| compound | space group | theory | onset of direct absorption at 10 per μm [eV] |
|---|---|---|---|
| Y2UIrO8 | P21, monoclinic | ML-r2SCAN shifted to the HSE06 gap | 2.01 |
| SnH3C9F10 | P1, triclinic | ML-r2SCAN+rVV10 shifted to the HSE06 gap | 4.56 |
| CsSbSeS | P-1, triclinic | ML-r2SCAN+rVV10 shifted to the HSE06 gap | 2.87 |
| Mg3Mn2SiS3O4 | P-1, triclinic | ML-r2SCAN+U shifted to the HSE06 gap | 4.62 |
| Li5Si8Ge8H5N4 | I-4 | ML-r2SCAN+rVV10 shifted to the HSE06 gap | 2.43 |
| C16Mg12O | P-1, triclinic | ML-r2SCAN+rVV10 shifted to the HSE06 gap | 2.64 |
| GeHfBi2Se6 | P21/c, monoclinic | ML-r2SCAN+rVV10 shifted to the HSE06 gap | 1.92 |
| NiTiTeO6 | P312, trigonal | ML-r2SCAN+U shifted to the HSE06 gap | 4.45 |
| C7H5N4Tl | C2/c | ML-r2SCAN+rVV10 shifted to the HSE06 gap | 4.31 |
| Rb4MgO5 | I4, tetragonal | ML-r2SCAN shifted to the HSE06 gap | 5.12 |
| C33H34RhLiN2O6 | P1 | ML-r2SCAN+rVV10 shifted to the HSE06 gap | 3.47 |
| CsBaW2O7 | P4/mmm, tetragonal | ML-r2SCAN+U shifted to the HSE06 gap | 1.99 |
| CsN2H5Mo2O6 | P212121 | ML-r2SCAN+rVV10 shifted to the HSE06 gap | 5.20 |
| BaZn2HgPd2S2O12 | R-3, rhombohedral | ML-r2SCAN shifted to the HSE06 gap | 3.53 |
| Ba2SiO3Cl2 | I4/m | ML-r2SCAN shifted to the HSE06 gap | 7.47 |
| K2BeSn3Te4S2 | I-42m | ML-r2SCAN shifted to the HSE06 gap | 1.67 |
| BaSr2CaSb2O | I4mm, tetragonal | ML-r2SCAN+rVV10 shifted to the HSE06 gap | 2.48 |
| AgSeMo2N8 | P-1, triclinic | ML-r2SCAN+rVV10 shifted to the HSE06 gap | 1.51 |
| K2Ti2Sn2O7 | P-3m1, trigonal | ML-r2SCAN shifted to the HSE06 gap | 3.96 |
| SrAu2SiSe4 | C2221, orthorhombic | ML-r2SCAN shifted to the HSE06 gap + SOC | 2.81 |
| C8H16N2NiGa2 | C2/c, monoclinic | ML-r2SCAN+rVV10 shifted to the HSE06 gap | 4.99 |
| Na6Gd4InGaTe12 | C2/m, monoclinic | ML-r2SCAN shifted to the HSE06 gap | 2.00 |
| Ba2LaGaSe5 | Cmc21, orthorhombic | ML-r2SCAN+rVV10 shifted to the HSE06 gap | 3.25 |
| SrCd3SnN4 | Cm | ML-r2SCAN shifted to the HSE06 gap | 1.98 |
| Tl2PuCl6 | Fm-3m, cubic | ML-r2SCAN+U+rVV10 shifted to the HSE06 gap | 3.86 |
| CsHSnF6 | P312, trigonal | ML-r2SCAN shifted to the HSE06 gap | 8.59 |
| Ca3Bi(BSe3)3 | R-3 | ML-r2SCAN shifted to the HSE06 gap | 2.90 |
| modified ludwigite-type Mg2Al2O5 | - | ML-r2SCAN shifted to the HSE06 gap | 7.56 |
| P2Cl3 | Ia-3, cubic | ML-r2SCAN shifted to the HSE06 gap | 3.94 |
| FrAtCl2 | R-3m, rhombohedral | ML-r2SCAN+rVV10 shifted to the HSE06 gap | 4.49 |
| Tl4LaNp3O12 | Im-3m, cubic | ML-r2SCAN shifted to the HSE06 gap | 3.13 |
| Ag2Sr3OF12 | R-3m, rhombohedral | ML-r2SCAN shifted to the HSE06 gap | 2.36 |